yeah Ba1 Ca2 Ge1 O4 has an ML-estimated lattice thermal conductivity of 2.5 W/(m K)